{"formula": "tetragonal ordered Hf0.875Ti0.125O2", "sg": "I-4m2", "xc": "ML-r2SCAN meta-GGA", "static k value": 43.7}
{"formula": "rhombohedral Bi2CdPdO6", "sg": "R3", "xc": "ML-r2SCAN meta-GGA", "static k value": 34.8}
{"formula": "monoclinic MnBa(PO4)2", "sg": "P21/m", "xc": "ML-r2SCAN+U and HSE06", "static k value": 10.0}
{"formula": "monoclinic Ca2Ge2As3P", "sg": "C2", "xc": "ML-r2SCANh", "static k value": 17.1}
{"formula": "LaScS3", "sg": "Pnma", "xc": "ML-r2SCAN meta-GGA", "static k value": 22.2}
{"formula": "triclinic Ag3NiNbO5", "sg": "P-1", "xc": "ML-r2SCAN+U and HSE06", "static k value": 15.8}
{"formula": "tetragonal SrTeO4", "sg": "I41/a", "xc": "ML-r2SCAN meta-GGA", "static k value": 9.1}
{"formula": "orthorhombic CsAs2S3", "sg": "Imm2", "xc": "ML-r2SCAN and r2SCAN+rVV10", "static k value": 7.2}
{"formula": "orthorhombic GdTiTaO6", "sg": "P212121", "xc": "ML-r2SCAN meta-GGA", "static k value": 34.1}
{"formula": "monoclinic Rb2FeP2O6", "sg": "C2/m", "xc": "ML-r2SCAN+U, with HSE06's ε∞", "static k value": 7.5}
{"formula": "monoclinic LiBiFeNbO6", "sg": "Cm", "xc": "ML-r2SCAN+U, with HSE06's ε∞", "static k value": 41.0}
{"formula": "monoclinic Ga4MoWO12", "sg": "C2/c", "xc": "ML-r2SCAN meta-GGA", "static k value": 34.3}
{"formula": "monoclinic Nd2Mo3O12", "sg": "C2/c", "xc": "ML-r2SCAN meta-GGA", "static k value": 11.6}
{"formula": "monoclinic Mg2Si5O12", "sg": "P2/c", "xc": "ML-r2SCAN meta-GGA", "static k value": 5.13}
{"formula": "tetragonal ScCrO3", "sg": "I4/mcm", "xc": "ML-r2SCAN meta-GGA", "static k value": 40.8}
{"formula": "Cs2SnGeS4", "sg": "P21/c", "xc": "ML-r2SCAN and r2SCAN+rVV10", "static k value": 10.2}